{"formula": "monoclinic Sr2Zr2N2S3", "sg": "C2/m", "case": "(1 0 0)-oriented surface, from the bulk band edges", "xc": "ML-HSE06", "ionization energy [eV]": 5.28}
{"formula": "YOF", "sg": "Pnma", "case": "(101) surface, from the bulk band edges", "xc": "ML-r²SCAN", "ionization energy [eV]": 6.58}
{"formula": "PdSi29N40", "sg": "P1", "case": "(22-1) surface, from the bulk band edges", "xc": "ML-HSE06", "ionization energy [eV]": 6.55}
{"formula": "tetragonal Na2Sr9PaTi2Se16", "sg": "P4/n", "case": "(1 1 1)-oriented surface, from the bulk band edges", "xc": "ML-HSE06", "ionization energy [eV]": 4.39}
{"formula": "triclinic K8Na16Te2Pd12SeS21", "sg": "P-1", "case": "(0 0 1)-oriented surface, from the bulk band edges", "xc": "ML-r²SCAN", "ionization energy [eV]": 3.18}
{"formula": "monoclinic ZnBe2Si3N6", "sg": "Cm", "case": "(0 0 1)-oriented surface, from the bulk band edges", "xc": "ML-r²SCAN", "ionization energy [eV]": 6.29}
{"formula": "orthorhombic Ag2ZnSiS4", "sg": "Pna21", "case": "(1 1 0)-oriented surface, from the bulk band edges", "xc": "ML-HSE06", "ionization energy [eV]": 6.56}
{"formula": "C5N6", "sg": "I422", "case": "(112) surface, from the bulk band edges", "xc": "ML-HSE06", "ionization energy [eV]": 8.20}